Estimates, from a fitted model

# ML-estimated band gap [eV]; ML-estimated low-frequency dielectric constant
BCsS12Ti5 1.2, 19.7
MnO6Si2Sr 5.1, 8.4
CaNi2O8P2 4.6, 7.9
MoO6TiZn 2.9, 19.6
Cu2ZnSn0.92Ge0.08S4 1.5, 10.7
GaAs0.96P0.04 1.4, 13.0
ordered Rb3In0.5Ga0.5P2 1.3, 10.4
Cs2Ge3S8Sr (#19) 3.2, 8.8
CsHoZn0.97Cd0.03Te3 1.8, 11.9
Br6Cd4Se 3.1, 10.2
Hg0.75In2.1Ag0.198Li0.002Te4 0.73, 16.6
Tb4TiSe3.2S0.8O4 0.44, 25.7
GeNNa 2.1, 10.6
La0.08Nd1.92O3 4.9, 22.1
As3Cs2KO9 4.8, 7.4
BaNaInS3 3.2, 11.5
Sr0.22Pb0.78S 1.2, 78
BaCd3Se4 (F-43m) 2.1, 11.4
CsCl0.8F0.2 7.9, 6.8
NaSrAsS4 (Pnnm) 2.8, 10.1
Hg3Na2O8Si2 3.3, 9.2
In3NaTe5 1.4, 12.1
Hf2Ba3S7 (P42/mnm) 1.5, 37.2
Ca6ZrTi2N8 2.3, 23.6